Approximate values from a learned model for known or invented materials (not simulated directly)

Within ML-DFT-r2SCAN, Hf3Mo on amorphous SiO2 (remark: a learned potential made the glass) is found to have a rigid work of separation of 3.2 J m⁻². crystalline HfW on Al₂O₃ was studied in ML-DFT-r2SCAN (remark: a learned potential made the glass), where its rigid work of separation equals 3.9 J m⁻². Within ML-DFT-r2SCAN, crystalline RuTa on HfO₂ (remark: a learned potential made the glass) is found to have a rigid work of separation of 3.4 J m⁻². Within ML-DFT-r2SCAN, Mg₃Re on ZrO₂ (remark: a learned potential made the glass) is found to have a rigid work of separation of 2.0 J m⁻². Within ML-DFT-r2SCAN, AgAl on HfO₂, interfacial oxygen 4.5 nm⁻² (remark: a learned potential made the glass) is found to have a rigid work of separation of 3.6 J m⁻². crystalline TaTiN₂ on SiO₂ was studied in ML-DFT-r2SCAN (remark: a learned potential made the glass), where its rigid work of separation equals 0.4 J m⁻². Within ML-DFT-r2SCAN, crystalline Cr₃Hf on Al₂O₃, interfacial oxygen 2 nm⁻² (remark: a learned potential made the glass) is found to have a rigid work of separation of 3.3 J m⁻². Within ML-DFT-r2SCAN, CoSi on amorphous HfSiO4 (remark: a learned potential made the glass) is found to have a rigid work of separation of 0.7 J m⁻². Within ML-DFT-r2SCAN, crystalline W3AuN4 on amorphous ZrO2 (remark: a learned potential made the glass) is found to have a rigid work of separation of 1.7 J m⁻². Within ML-DFT-r2SCAN, crystalline Ru₃Hf on HfSiO₄ (remark: a learned potential made the glass) is found to have a rigid work of separation of 2.2 J m⁻². Pt₃Be on ZrO₂, interfacial oxygen 4.5 nm⁻² was studied in ML-DFT-r2SCAN (remark: a learned potential made the glass), where its rigid work of separation equals 3.3 J m⁻². Within ML-DFT-r2SCAN, crystalline Ta₃RuC₄ on ZrO₂ (remark: a learned potential made the glass) is found to have a rigid work of separation of 1.9 J m⁻². Within ML-DFT-r2SCAN, VTi on amorphous ZrO2 (remark: a learned potential made the glass) is found to have a rigid work of separation of 4.5 J m⁻². Within ML-DFT-r2SCAN, BaTi on Al₂O₃, interfacial oxygen 2 nm⁻² (remark: a learned potential made the glass) is found to have a rigid work of separation of 2.6 J m⁻². Within ML-DFT-r2SCAN, crystalline Zr₃TiN₄ on Al₂O₃ (remark: a learned potential made the glass) is found to have a rigid work of separation of 1.6 J m⁻². largely disordered BaW on Al₂O₃ was studied in ML-DFT-r2SCAN (remark: a learned potential made the glass), where its rigid work of separation equals 2.6 J m⁻². crystalline MoPd on SiO₂ was studied in ML-DFT-r2SCAN (remark: a learned potential made the glass), where its rigid work of separation equals 1.0 J m⁻². Within ML-DFT-r2SCAN, Ir₃Ni on Al₂O₃ (remark: a learned potential made the glass) is found to have a rigid work of separation of 1.5 J m⁻². Within ML-DFT-r2SCAN, crystalline Os₃Nb on Al₂O₃ (remark: a learned potential made the glass) is found to have a rigid work of separation of 2.4 J m⁻². Within ML-DFT-r2SCAN, Fe₃Os on Al₂O₃, interfacial oxygen 2 nm⁻² (remark: a learned potential made the glass) is found to have a rigid work of separation of 1.9 J m⁻². Cd₃Zr on ZrO₂, interfacial oxygen 4.5 nm⁻² was studied in ML-DFT-r2SCAN (remark: a learned potential made the glass), where its rigid work of separation equals 3.5 J m⁻². Within ML-DFT-r2SCAN, Ti₃W on HfO₂ (remark: a learned potential made the glass) is found to have a rigid work of separation of 3.9 J m⁻². Within ML-DFT-r2SCAN, crystalline Zn₃Ti on Al₂O₃ (remark: a learned potential made the glass) is found to have a rigid work of separation of 1.9 J m⁻². Within ML-DFT-r2SCAN, largely disordered LaY on ZrO₂ (remark: a learned potential made the glass) is found to have a rigid work of separation of 4.7 J m⁻². W₃La on Al₂O₃ was studied in ML-DFT-r2SCAN (remark: a learned potential made the glass), where its rigid work of separation equals 2.3 J m⁻². largely disordered Au₃Ca on ZrO₂, interfacial oxygen 2 nm⁻² was studied in ML-DFT-r2SCAN (remark: a learned potential made the glass), where its rigid work of separation equals 2.7 J m⁻². Within ML-DFT-r2SCAN, CaNb on Al₂O₃ (remark: a learned potential made the glass) is found to have a rigid work of separation of 2.6 J m⁻². crystalline Ti3YN4 on amorphous HfO2 was studied in ML-DFT-r2SCAN (remark: a learned potential made the glass), where its rigid work of separation equals 2.0 J m⁻². Ba₃Ag on HfO₂, interfacial oxygen 7 nm⁻² was studied in ML-DFT-r2SCAN (remark: a learned potential made the glass), where its rigid work of separation equals 2.9 J m⁻². largely disordered Hf₃Cr on Al₂O₃, interfacial oxygen 7 nm⁻² was studied in ML-DFT-r2SCAN (remark: a learned potential made the glass), where its rigid work of separation equals 2.8 J m⁻². crystalline Ru₃OsC₄ on Al₂O₃ was studied in ML-DFT-r2SCAN (remark: a learned potential made the glass), where its rigid work of separation equals 1.2 J m⁻². Within ML-DFT-r2SCAN, crystalline Tl3Ta on amorphous Al2O3 (remark: a learned potential made the glass) is found to have a rigid work of separation of 0.7 J m⁻².